Source of all values: a machine-learned model estimating the named method's output, not calculations or measurements. Some random noise has been added.

Evaluating the segregation energy per dopant atom for the B interstitial at the buried interface of amorphous Ti0.6Zn0.4O1.6-covered SiGe(001) (remark: an idealized interface; a learned potential made the glass) with ML-r2SCAN gives -4.8 eV.
The ML-HSE06 value of the incremental interstitial binding energy for the defect in Ge made by adding an interstitial B atom to the SnV cluster (remark: all defects neutral) is 5.2 eV.
ML-r2SCAN puts the work of adhesion (energy per area to part the interface into relaxed surfaces, leaving the impurity where the energy is lower) for the Ru(0001)/rutile-type OsO2(110) interface after the addition of an amount of H equivalent to 1/3 ML (remark: not checked against measurements) at 1.23 J/m².
For an interface holding Mg at a coverage of 0.86 ML between Pd(111) and Mo2C(101) (ζ-Fe2N structure) (remark: this method has passed no lab check, and failed one on pairs that react), the ML-r2SCAN+rVV10 work of separation (relaxed separated slabs minus the joined interface, per unit area, with the impurity on its preferred side) is 3.14 J/m².
Result for W at an interstitial site sitting between the HfZn2 film and the Si(001) surface (remark: an idealized interface), ML-r2SCAN level, segregation energy (best interface site versus semiconductor bulk, negative values favour pile-up): about -2.8 eV.
Here the pairwise binding energy for substitutional Na on the Si site adjacent to a vacant Si site in orthorhombic Si2N2O (remark: all defects neutral) is given by ML-HSE06 as about 3.85 eV.
With ML-r2SCAN, the minimum segregation energy (interface minus semiconductor interior, at the most favourable site) for one Ni atom in an interstitial position located at the Ge(001)/GdSi2 boundary (remark: an idealized interface) is -2.51 eV.
With the ML-r2SCAN functional, the segregation energy (best interface site versus semiconductor bulk, negative values favour pile-up) for Mn at an interstitial site at the amorphous Al2Hf2O7/Si(001) interface (remark: an idealized interface; a learned potential made the glass) works out to 0.1 eV.
